# Output of a DFT surrogate

ML-r2SCAN+rVV10 predicts that non-crystalline 54Y$_{2}$O$_{3}$·46Al$_{2}$O$_{3}$ (remark: a learned potential made the glass) has a formation energy of -3.58 eV/atom.

ML-r²SCAN predicts that Sr$_{4}$Pt$_{3}$Ga [#25] has a predicted band gap of 0.00 eV.

ML-r²SCAN gives the (100) surface of KLi(NH2)2 [Pnma] (from the bulk band edges) an ionization energy of 3.75 eV.

ML-r²SCAN gives NbN on top of InAlP$_{2}$ (001) an interface energy of 0.33 J/m².

ML-r²SCAN gives an amorphous SiO$_{2}$/HfO$_{2}$ gate stack with 75% Cs–25% In oxide dipole layer (remark: a learned potential made the glass; this method failed a lab check; the HfO2 is largely crystalline) a threshold shift of -1.819 V.

ML-r²SCAN predicts that Hf5Sn2C4 [P-3m1] has a predicted band gap of 0.00 eV.

ML-r2SCAN+rVV10 gives Fm$\bar{3}$m BaF$_{2}$ (110) grown on Fm$\bar{3}$m HfO$_{2}$ (110), coincidence cell 2 (remark: this method failed a lab check) a work of separation of 1.21 J/m².

ML-r²SCAN predicts that the (100) facet of AuGa$_{5}$ [#140] has a work function of 4.34 eV.

ML-r²SCAN predicts that SrInCl$_{5}$ [#15] has a static dielectric constant of 8.1.

ML-r²SCAN predicts that Cs$_{2}$MgF$_{4}$ [#139] (remark: without LO-TO splitting) has a highest zone-center phonon frequency of 403 cm-1.

ML-RPBE gives the (10$\bar{1}$0) facet of Ca$_{2}$IrO$_{4}$ [#189] an adsorption energy of Cl by RPBE of -0.83 eV.

ML-r2SCAN+U gives LiLaSi$_{2}$O$_{6}$ [#15] (remark: without LO-TO splitting) a highest zone-center phonon frequency of 1070 cm-1.

ML-HSE06 + SOC predicts that the ZnCdSe (Zn content 31.25%)/InP interface, (110) orientation, at the in-plane lattice constant of GaSb (remark: this method failed a lab check) has an electron barrier from the first layer into the second of -0.07 eV.

ML-r2SCAN+rVV10 with HSE06 band edges predicts that the HfSiS/1L-WSSe (S side down) junction (remark: this method failed a lab check) has an electron barrier of 0.79 eV.

ML-r²SCAN predicts that NdMgInTe$_{2}$Se$_{2}$ [#18] (temperature: 300) has a mean lattice thermal conductivity with one isotope of each element at 300 K by the Boltzmann equation in r2SCAN of 1.18 W/(m K).

an ML model of a dielectric-dependent hybrid + SOC predicts that the CaSn$_{0.5}$Ge$_{0.5}$O$_{3}$/K$_{0.5}$Ag$_{0.5}$SbO$_{3}$ interface, (001) orientation, at the in-plane lattice constant of LSAT (remark: this method failed a lab check) has an electron barrier from the first layer into the second of -2.61 eV.

ML-HSE06 gives Rb$_{6}$HoTi$_{2}$Cu$_{7}$O$_{19}$ [#12] (remark: 4f levels left out) a predicted band gap of 2.18 eV.

an ML model of a learned potential gives non-crystalline Si$_{0.57}$Al$_{0.3}$Ti$_{0.13}$O$_{0.984}$N$_{0.578}$ a density of 2.84 g/cm³.

ML-r²SCAN predicts that Pd6ZnSi [P-6m2] has a predicted band gap of 0.00 eV.

ML-r²SCAN predicts that the Cs–Mo exchange defect in CsMoSbO$_{6}$ [#46] (charge: 0) has an energy to exchange two nearby atoms of 5.98 eV.

ML-r2SCAN+rVV10 gives non-crystalline Si$_{51}$Te$_{33}$S$_{16}$ (remark: a learned potential made the glass) a Young's modulus of 31.9 GPa.

ML-r2SCAN+rVV10 predicts that the (111) facet of Zn$_{4}$InAsSe$_{4}$ [#1] has a surface energy of 0.64 J/m2.

ML-r²SCAN predicts that CaSi on top of AlGaN$_{2}$ (10$\bar{1}$0) has an interface energy of 0.88 J/m².

ML-r2SCAN+rVV10 gives Pnma BaBr$_{2}$ (100) grown on Aea2 Si$_{2}$CN$_{4}$ (100) (remark: this method failed a lab check) a work of separation of 0.67 J/m².